Surrogate-model predictions

## Fm-3m CsF(100) covered by P6₃/mmc ZrNi₃(10-10)
ML-predicted r2SCAN+rVV10 results
remark: this method failed a lab check: work of separation
work of separation: 1.18 J/m2

## interface between Sc(0001) and V-terminated V₃Si(111)
ML-predicted r2SCAN+rVV10 results
remark: this method has passed no lab check, and failed one on pairs that react
work of separation: 3.63 J/m2